Surrogate-model predictions for known or invented materials.

1. Hf2PdMg (P4/mmm): ML-r²SCAN plasma frequency ω_p 4.16 eV
2. Sc₂Ni₂Si (C2/c): ML-r²SCAN plasma frequency ω_p 2.76 eV
3. Na₄Li₇MgSn₄ (P4̄3m): ML-r²SCAN plasma frequency ω_p 3.41 eV
4. Sr₂NiIn₂ (Amm2): ML-r²SCAN plasma frequency ω_p 3.66 eV
5. BaSrMg₉SiRh₅ (P4/nmm): ML-r²SCAN plasma frequency ω_p 3.19 eV
6. Sr2Nb36Sn3Rh7Au9 (P-3m1): ML-r²SCAN plasma frequency ω_p 2.36 eV
7. Ca₃In₂BP₆Rh (P4/mmm): ML-r²SCAN plasma frequency ω_p 3.01 eV
8. V₁₂Rh₆₀B (P3̄1m): ML-r²SCAN plasma frequency ω_p 4.15 eV
9. Zr₄Te₆S (P6₃/mcm): ML-r2SCAN+D4, from the Fermi surface mean plasma frequency 1.97 eV
10. Ag3Ga2Na2 (C2/m): ML-r²SCAN plasma frequency ω_p 5.06 eV
11. La₅PdGe₂ (Pbam): ML-r2SCAN, from the Fermi surface mean plasma frequency 1.64 eV
12. FeIn2Pd5 (I4/mcm): ML-r²SCAN plasma frequency ω_p 3.76 eV
13. SrLaSn₁₀ (Pmmm): ML-r2SCAN, from the Fermi surface mean plasma frequency 5.48 eV
14. La₃Ag₄Al₂ (C2/m): ML-r²SCAN plasma frequency ω_p 3.14 eV
15. La4Al2Ga5 (P2/m): ML-r²SCAN plasma frequency ω_p 2.98 eV
16. La2SPd3Si4 (P-4m2): ML-r²SCAN plasma frequency ω_p 3.89 eV